# Output of a DFT surrogate for known or invented materials

[ML-r²SCAN with HSE06's shift] a-Ta–Mg–Hf–O (17.6 at.% Ta, 8.3 at.% Mg, 7.3 at.% Hf and 66.8 at.% O) (remark: a learned potential made the glass; this method failed a lab check): predicted Tauc gap = 4.88 eV